| Crystal | Space group | System | Method | Remark | Result |
|---|---|---|---|---|---|
| NaSn2(AsO4)3 | R-3c | - | ML-r²SCAN | - | estimated band gap Eg 3.00 eV |
| ordered Mg2.625Zn0.375TaN3 | #166 | - | ML-r²SCAN | without LO-TO splitting | highest Γ-point phonon frequency 754 cm^-1 |
| NaO12Pu3Sr4 | #12 | - | ML-r²SCAN | - | hole eff. mass 8.6 m_e |
| I4/mmm Ba4Sb2O(001) contacted by P6/mmm VB2(10-11) | - | - | ML-r2SCAN+rVV10 with HSE06 band edges | this method failed a lab check | n-type barrier height 0.23 eV |
| N16Sc8VZr7 | #2 | - | ML-r²SCAN | - | shear modulus G 171 GPa |
| Hf | #194 | single silicon impurity atom | ML-r²SCAN | - | solution enthalpy referenced to the pure solute element -0.59 eV |
| Al3Cd2 | #166 | - | ML-r²SCAN | - | estimated band gap Eg 0.00 eV |
| TlPPb3Se3S3 | Cc | - | ML-r2SCAN+rVV10 | without LO-TO splitting | highest Γ-point phonon frequency 527 cm^-1 |
| AlGa5Nb6 | #71 | - | ML-r²SCAN | - | estimated band gap Eg 0.00 eV |
| Y–Sr–O glass (34.4 at.% Y, 7 at.% Sr and 58.6 at.% O) | - | - | ML-r2SCAN+rVV10 | a learned potential made the glass | ΔEf -3.66 eV atom⁻¹ |
| F5K2Sc | #63 | - | ML-r²SCAN | - | formation energy -3.65 eV atom⁻¹ |
| HgAl2O4 | C2/m | (110) surface | ML-r²SCAN | - | ionization potential 6.81 eV |
| Br6Li2SnZn | #1 | - | ML-r2SCAN+rVV10 | - | hole eff. mass 1.84 m_e |
| NaLiHfF6 | P-31c | - | ML-r²SCAN | - | formation energy -3.67 eV atom⁻¹ |
| MoPd2(110) surface | #71 | - | ML-r²SCAN | - | r²SCAN adsorption energy of F -1.12 eV |
| Al2O7SrY2(001) surface | #139 | from the bulk band edges | ML-HSE | - | ionization potential 5.31 eV |